Machine-learning estimates for possibly hypothetical materials (not simulated directly):

[ML-r²SCAN] (101)-oriented monoclinic TmNbO₄ surface (remark: 4f levels left out): ionization energy = 6.5 eV
[ML-r²SCAN+rVV10] tin(110)/SrHg(100) interface, fit 2 (remark: this method failed a lab check): work of separation = 1.5 J/m²
[ML-r²SCAN] MnSn₇O₁₆ in P-42m: electron effective mass = 1.3 electron masses
[ML-r²SCAN+rVV10] Mg₃NF₃(100)/strontium tungstate (001) interface (remark: this method failed a lab check): work of separation = 1.0 J/m²